Machine-learning estimates, not calculations

Crystal; Method; Remark; Work of separation [J/m²]
Pt(110) (Fm-3m) covered by LaGa2(10-11) (P6/mmm); ML-r2SCAN+rVV10; -; 4.37
HfPdSn(100) (F-43m) covered by PbTe(100) (Fm-3m); ML-r2SCAN+rVV10; -; 1.66
P63/mmc NbSe2(0001) on Pnma Ir2Si(001); ML-r2SCAN+rVV10; -; 1.28
NaI(100) (Fm-3m) covered by Ba2PdF6(100) (Cmce); ML-r2SCAN+rVV10; -; 0.65
ZnV2O6(001) (C2/m) covered by BeS(110) (F-43m); ML-r2SCAN+rVV10; -; 0.73
P-6m2 ZrTe(10-10) on P41212 MgAs4(100); ML-r2SCAN+rVV10; this method failed a lab check: work of separation; 0.27
Ru2B3(10-10) (P63/mmc) covered by ScB2(10-11) (P6/mmm); ML-r2SCAN+rVV10; -; 3.8
PrOCl(001) (P4/nmm) covered by RbAgO(110) (I4/mmm); ML-r2SCAN+rVV10; -; 0.29